Estimated by a model fitted to DFT

Q: What does estimated r²SCAN+rVV10 give for P63/mmc Lu(10-11) on Pmmn Cu3Sn(100)?
A: The work of separation (WoS) is 2.9 J/m².

Task: estimate the estimated r²SCAN+rVV10 result for scandium monosilicide (111) [Cmcm] on a molybdenum monocarbide (112̄0) [P6̄m2] substrate.
Answer: work of separation (WoS) 3.8 J/m²

Task: estimate the estimated r²SCAN+rVV10 result for YZn(100) [Pm3̄m] on a copper indium telluride (103) [I4̄2d] substrate (remark: this method failed a lab check: work of separation).
Answer: work of separation (WoS) 2.32 J/m²

Task: estimate the estimated r²SCAN+rVV10 result for Hf₃AlN(010) [Cmcm] on a tantalum monoboride (001) [Cmcm] substrate.
Answer: work of separation (WoS) 5.64 J/m²

Q: What does estimated r²SCAN+rVV10 give for lead(100) [Fm3̄m] on a sodium yttrium sulfide (101̄4) [R3̄m] substrate (remark: this method failed a lab check: work of separation)?
A: The work of separation (WoS) is 0.45 J/m².

Task: estimate the estimated r²SCAN+rVV10 result for I4/mcm Cr5B3(112) on R-3m HgIn(10-14).
Answer: work of separation (WoS) 2.66 J/m²

Task: estimate the estimated r²SCAN+rVV10 result for Cmc21 BaZnF4(010) on Fd-3m Ca2Nb2O7(110).
Answer: work of separation (WoS) 0.55 J/m²

Q: What does estimated r²SCAN+rVV10 give for chromium dioxide (100) [P4₂/mnm] on a nickel(II) sulfide (112̄0) [R3m] substrate?
A: The work of separation (WoS) is 0.84 J/m².

Task: estimate the estimated r²SCAN+rVV10 result for pentamolybdenum trisilicide (110) [I4/mcm] on an indium(001) [I4/mmm] substrate.
Answer: work of separation (WoS) 2.38 J/m²

Task: estimate the estimated r²SCAN+rVV10 result for Fm-3m InTe(100) on Fm-3m Rb2PtCl6(100) (remark: this method failed a lab check: work of separation).
Answer: work of separation (WoS) 0.19 J/m²

Q: What does estimated r²SCAN+rVV10 give for Cu(111) on Ti2N(110) (anti-rutile structure) (remark: this method has passed no lab check, and failed one on pairs that react)?
A: The interfacial cleavage energy is 3.04 J/m².

Task: estimate the estimated r²SCAN+rVV10 result for P4/mmm CoPt(100) on Pnma Ni2Si(100).
Answer: work of separation (WoS) 4.59 J/m²

Q: What does estimated r²SCAN+rVV10 give for NdMg₂(111) [Fd3̄m] on a titanium silicon carbide (0001) [P6₃/mmc] substrate?
A: The work of separation (WoS) is 3.36 J/m².

Task: estimate the estimated r²SCAN+rVV10 result for tungsten disulfide (0001) [P6₃/mmc] on a barium magnesium tungstate (111) [Fm3̄m] substrate.
Answer: work of separation (WoS) 0.47 J/m²

Q: What does estimated r²SCAN+rVV10 give for lanthanum yttrium oxide (110) [Pnma] on a silver selenate (001) [Fddd] substrate?
A: The work of separation (WoS) is 1.32 J/m².

Q: What does estimated r²SCAN+rVV10 give for rhodium(110) [Fm3̄m] on a KSnAs(101̄0) [P6₃mc] substrate (remark: this method failed a lab check: work of separation)?
A: The work of separation (WoS) is 2.38 J/m².

Task: estimate the estimated r²SCAN+rVV10 result for Im-3m Fe(110) on P6/mmm LaGa2(0001).
Answer: work of separation (WoS) 3.15 J/m²

Q: What does estimated r²SCAN+rVV10 give for cobalt(100) [Fm3̄m] on a Zr₃GeO₈(001) [I4̄2m] substrate (remark: this method failed a lab check: work of separation)?
A: The work of separation (WoS) is 1.82 J/m².

Task: estimate the estimated r²SCAN+rVV10 result for vanadium(100) [Im3̄m] on a RbSmS₂(101̄4) [R3̄m] substrate (remark: this method failed a lab check: work of separation).
Answer: work of separation (WoS) 1.69 J/m²

Q: What does estimated r²SCAN+rVV10 give for lanthanum copper oxysulfide (001) [P4/nmm] on a gallium phosphide (111)B [F4̄3m] substrate?
A: The work of separation (WoS) is 1.89 J/m².

Task: estimate the estimated r²SCAN+rVV10 result for chromium monoboride (010) [Cmcm] on a silicon(100) [Fd3̄m] substrate (remark: this method failed a lab check: work of separation).
Answer: work of separation (WoS) 3.68 J/m²

Task: estimate the estimated r²SCAN+rVV10 result for F-43m InSb(100) on Fm-3m NaBr(100).
Answer: work of separation (WoS) 0.21 J/m²

Q: What does estimated r²SCAN+rVV10 give for P4/mmm TaRu(110) on Immm Nb3B4(001)?
A: The work of separation (WoS) is 5.08 J/m².

Task: estimate the estimated r²SCAN+rVV10 result for ditellurium pentoxide (001) [P2₁] on a lead fluoride (111) [Fm3̄m] substrate.
Answer: work of separation (WoS) 0.56 J/m²